# Learned estimates of DFT results for known or invented materials (not simulated directly)

Q: What does ML-r²SCAN+U give for triclinic BeCoSO₄ in P1̄ (remark: without LO-TO splitting)?
A: The highest phonon wavenumber at q = 0 (without LO–TO splitting) is 1132 cm-1.

Q: What does ML-r²SCAN+rVV10 give for the Ti₂CCl₂/1L α-In₂Se₃ (tetrahedral In down) contact?
A: The unrelaxed interfacial cleavage energy is 0.22 J m-2.

Task: estimate the ML-r2SCAN result for orthorhombic Rb₅ZnGeBr₃(011) surface in Pmma.
Answer: surface energy per unit area 0.17 J m-2

Task: estimate the ML-r2SCAN result for cubic HfRuPdSn in F4̄3m.
Answer: predicted band gap 0.00 eV

Task: estimate the ML model of a dielectric-dependent hybrid + spin-orbit coupling result for the β-Al₀.₇₅In₀.₅Ga₀.₇₅O₃/β-(AlₓIn₁₋ₓ)₂O₃ (x = 0.75) heterojunction, (010) orientation, at the in-plane lattice constant of β-In₀.₂₅Ga₁.₇₅O₃ (remark: this method failed a lab check).
Answer: valence-band offset (β-Al₀.₇₅In₀.₅Ga₀.₇₅O₃ minus β-Al₁.₅In₀.₅O₃) 0.24 eV

Q: What does an ML model of a dielectric-dependent hybrid + spin-orbit coupling give for the KTaO₃/BiInO₃ heterojunction, (001) orientation, at the in-plane lattice constant of K₀.₅Ag₀.₅Ta₀.₂₅Nb₀.₇₅O₃ (remark: this method failed a lab check)?
A: The valence-band offset (KTaO₃ minus BiInO₃) is -0.92 eV.

Task: estimate the ML-PBEsol result for cubic GdNi₄In in F4̄3m.
Answer: enthalpy of formation -0.39 eV/atom

Q: What does ML-r²SCAN+rVV10 give for triclinic Mg₂Zr₅O₁₂(001) surface in P1̄?
A: The surface energy per unit area is 1.31 J m-2.

Q: What does ML-r2SCAN give for amorphous SiO2/HfO2 with an oxide layer of 75% Ra and 25% Te (remark: a learned potential made the glass; this method failed a lab check; the HfO2 is largely crystalline)?
A: The threshold voltage shift is -1.173 V.

Task: estimate the ML-HSE06 result for tetragonal Ca₅PSe₄ in I4/mmm.
Answer: predicted band gap 0.00 eV

Task: estimate the ML model of a learned potential result for 47Al₂O₃·48.5SiO₂·4.5Y₂O₃ glass.
Answer: density ρ 2.82 g/cm³

Q: What does ML-r2SCAN give for tetragonal BaSiN₂(001) surface in I4̄2d?
A: The ionization potential is 2.50 eV.

Task: estimate the ML-HSE06 result for Y7Cu2SiSn3Te16 in I-42m.
Answer: predicted band gap 0.00 eV

Task: estimate the ML-r2SCAN result for a dilute Al impurity in cubic iridium in Fm3̄m.
Answer: solution enthalpy referenced to the pure solute element -1.69 eV

Task: estimate the ML-HSE06 result for triclinic Sr₂Co(FO₃)₃ in P1̄.
Answer: ion-clamped dielectric constant 3.13

Q: What does ML-r2SCAN give for trigonal YCo₂BP in P3̄m1?
A: The B0 is 172 GPa.

Q: What does ML-r2SCAN give for monoclinic Ca₄TiN₄ in P2₁/c?
A: The electron effective mass is 0.56 m_e.

Task: estimate the ML-r2SCAN result for orthorhombic Mg₃Ta₂RuSi₃ in Amm2.
Answer: rigidity modulus 74 GPa

Q: What does ML-r2SCAN give for orthorhombic Pb₇GeO₁₆(101) surface in Immm?
A: The surface energy per unit area is 0.80 J m-2.

Q: What does an ML model of a dielectric-dependent hybrid + spin-orbit coupling give for the CaₓPb₁₋ₓGeO₃ (x = 0.5)/PbTiO₃ heterojunction, (001) orientation, at the in-plane lattice constant of CaTiO₃ (remark: this method failed a lab check)?
A: The valence-band offset (Ca₀.₅Pb₀.₅GeO₃ minus PbTiO₃) is -0.34 eV.

Q: What does ML-r²SCAN+rVV10 give for δ-Ni₂Si (001) with a hcp Os (0001) overlayer (remark: this method failed a lab check)?
A: The work of separation is 4.78 J m-2.

Q: What does ML-r²SCAN with HSE06 band edges give for F on O's site in ZnSb2O4 in P42/mbc (remark: further charges may be stable)?
A: The (+1/0) defect level above the top of the valence band is 3.25 eV.

Task: estimate the ML-r2SCAN result for the ScPt/ZnO (0001) metal-semiconductor junction.
Answer: interface energy -3.50 J m-2

Q: What does ML-r2SCAN give for the (10-11) surface of PuRh3 in P63/mmc?
A: The WF is 3.76 eV.

Task: estimate the ML-HSE06 result for Ca3PaTe7 in Imm2.
Answer: predicted band gap 0.00 eV

Task: estimate the ML-HSE06 + spin-orbit coupling result for the CdₓZn₁₋ₓO (x = 0.25)/Mg₀.₁₈₇₅Cd₀.₁₈₇₅Zn₀.₆₂₅O heterojunction, (0001) orientation, at the in-plane lattice constant of Cd₀.₁₂₅Zn₀.₈₇₅O (remark: this method failed a lab check).
Answer: valence-band offset (Cd₀.₂₅Zn₀.₇₅O minus Mg₀.₁₈₇₅Cd₀.₁₈₇₅Zn₀.₆₂₅O) 0.19 eV

Task: estimate the ML-r²SCAN with HSE06 band edges result for Ta_In in cubic Sr₂InTaO₆ in Fm3̄m (at the defect's most favorable μ limit) (remark: further charges may be stable).
Answer: defect formation energy at mid-gap -1.31 eV

Task: estimate the ML-r²SCAN+U result for triclinic Ba₇Sr₇CrNi₇F₄₄ in P1 (remark: without LO-TO splitting).
Answer: highest phonon wavenumber at q = 0 (without LO–TO splitting) 522 cm-1

Q: What does ML-r²SCAN+rVV10 give for orthorhombic Sr₂Ta₂O₇ (010) with a rhombohedral AlF₃ (0001) overlayer (remark: this method failed a lab check)?
A: The work of separation is 1.05 J m-2.

Q: What does ML-r2SCAN give for triclinic RaMo₆Se₄S₄ in P1?
A: The rigidity modulus is 26.9 GPa.

Q: What does an ML model of the study of a defect (r²SCAN, against HSE06's band edges) give for Ni_Cu in orthorhombic CuBe₂BS₄ in Pmn2₁ (remark: further charges may be stable)?
A: The defect formation energy (DFE) with EF at the center of the band gap, under defect-favoring growth conditions is 0.51 eV.

Task: estimate the ML-r2SCAN result for hexagonal beryllium imide in P6/m (remark: without LO-TO splitting).
Answer: highest phonon wavenumber at q = 0 (without LO–TO splitting) 3455 cm-1